Compound; Space group; Theory; ε2 at 1.25 eV excluding the intraband (Drude) term
tetragonal Os2CuO6; P42/mnm; ML-r2SCAN+U; 16.8
monoclinic Ag3O4 (silver(II,III) oxide); P21/c; ML-DFT-r2SCAN; 8.9